Estimated by a model fitted to DFT

crystal & functional & work of separation [J m-2] \\
\hline
Pm-3m HoRh(100) grown on Pm-3m LaSn$_3$(111) & ML-r²SCAN+rVV10 & 2.83 \\
Fm-3m K$_2$Se(111) grown on P4$_2$/mnm MgF$_2$(101) & ML-r²SCAN+rVV10 & 0.34 \\